crystal & method & remark & estimated E$_{Tauc}$ [eV] \\
\hline
amorphous Ta71Zr19Y10 oxide & ML-r²SCAN with HSE06's shift & a learned potential made the glass; this method failed a lab check & 4.7 \\